Estimated by a model fitted to DFT

Crystal; Space group; Case; Functional; Migration barrier [eV]
polar orthorhombic hafnium oxide; Pca2_1, orthorhombic; P_i migration, 3+ charge state; ML-estimated r2SCAN; 1.41